Learned estimates of DFT results for possibly hypothetical materials (not first-principles results)

According to ML-r2SCAN, TbTaO4 (space group P2/c) (temperature: 300) has an isotropic average of the lattice thermal conductivity tensor at 300 K without isotopic disorder (phonon Boltzmann equation, r2SCAN meta-GGA) of 7.4 W m-1 K-1.
At the ML-r2SCAN+rVV10 level, MgI2 (space group Fddd) shows an isotropic average of the lattice thermal conductivity tensor at 300 K without isotopic disorder (phonon Boltzmann equation, r2SCAN meta-GGA) of 1.20 W m-1 K-1.
At the ML-r2SCAN level, Mn3Cd2Ga9Sn2S21 (space group R3m) (at 300 K) shows an isotopically pure lattice thermal conductivity of 2.76 W m-1 K-1.
According to ML-r2SCAN, ordered ScGaSb0.5As1.5 (space group C2) (at a temperature of 300 K) has an isotopically pure lattice thermal conductivity of 5.2 W m-1 K-1.
At the ML-r2SCAN level, SrMnAsF (space group P4/nmm) (at a temperature of 300 K) shows an isotopically pure lattice thermal conductivity of 6.7 W m-1 K-1.
According to ML-r2SCAN, AcPdRuO6 (space group P-31c) (temperature: 300) has an isotropic average of the lattice thermal conductivity tensor at 300 K without isotopic disorder (phonon Boltzmann equation, r2SCAN meta-GGA) of 6.4 W m-1 K-1.
According to ML-r2SCAN, HfAl2Pt2O9 (space group P-31m) has an isotropic average of the lattice thermal conductivity tensor at 300 K without isotopic disorder (phonon Boltzmann equation, r2SCAN meta-GGA) of 22.8 W m-1 K-1.
At the ML-r2SCAN level, BaNiSc2S4 (space group P-1) (at a temperature of 300 K) shows an isotopically pure lattice thermal conductivity of 2.97 W m-1 K-1.